| crystal | symmetry | case | functional | E_vac − EF [eV] |
|---|---|---|---|---|
| MnCoP | Pnma | (112) surface | ML-r2SCAN | 4.49 |
| Pd₆Zn₅Sb | Cmmm | (100) face | ML-r2SCAN | 4.67 |